Machine-learning estimates, not calculations

| formula | space group | case | method | result |
|---|---|---|---|---|
| HfO2 | Pca21 | Cu_i interstitial beside a copper atom occupying a hafnium site | ML-HSE06 | pair binding energy at total charge -1 1.8 eV |
| 4H-SiC | - | Ga occupying one Si site directly beside Ru on the C sublattice | surrogate HSE06 | neutral binding energy 3 eV |